Surrogate-model predictions for known or invented materials:

compound & method & remark & gate electrode EWF [eV] \\
\hline
largely disordered W3Nb on amorphous ZrO2 with 4.5 O/nm² between them & ML-r2SCAN & a learned potential made the glass; this method failed a lab check & 4.05 \\